Recall: the ML-estimated index of refraction of Cs2Mg2Se3O12 is 1.61.
Quick answer: K2Co2S3O12 has a room-temperature ML-estimated index of refraction of 1.63.
Typical ML-estimated index of refraction of AgLiC2N2: 1.67
Just to confirm, the room-temperature ML-estimated refraction index of Al0.94Cr0.06AsO3 is 1.79.